Q: What does ML-r2SCAN give for Cu₃PdSb (P4/nmm)?
A: The sunlight absorbed by an opaque piece is 32 %.

Q: What does ML-r2SCAN give for Ti₄C₂SbP (P6̄m2)?
A: The sunlight absorbed by an opaque piece is 44 %.

Q: What does ML-r2SCAN give for Hf₆Li₂CON₆ (Fm3̄m)?
A: The sunlight absorbed by an opaque piece is 50 %.

Task: estimate the ML-r2SCAN result for NiCu₆ScSr₆ (C2/m).
Answer: sunlight absorbed by an opaque piece 39 %

Task: estimate the ML-r2SCAN result for Ta₄GeSi (P4/mcc).
Answer: sunlight absorbed by an opaque piece 45 %

Q: What does ML-r2SCAN give for Ga₂InRh₅Sr₂ (P4/mbm)?
A: The sunlight absorbed by an opaque piece is 44 %.

Q: What does ML-r2SCAN+rVV10 give for Al₅La₁₀Br₄ (I4/mcm)?
A: The sunlight absorbed by an opaque piece is 47 %.

Q: What does ML-r2SCAN give for Zn₂P₁₀Pt₃Au₃ (R3m)?
A: The sunlight absorbed by an opaque piece is 58 %.

Q: What does ML-r2SCAN give for YGa6Ge (P4/mmm)?
A: The sunlight absorbed by an opaque piece is 20 %.

Task: estimate the ML-r2SCAN result for Ba2Al4SiGe2Pt (P21/m).
Answer: sunlight absorbed by an opaque piece 50 %

Task: estimate the ML-r2SCAN result for PtSr₂Si₂ (C2/m).
Answer: sunlight absorbed by an opaque piece 54 %

Task: estimate the ML-r2SCAN result for Mn₅Se₈ (F4̄3m).
Answer: sunlight absorbed by an opaque piece 60 %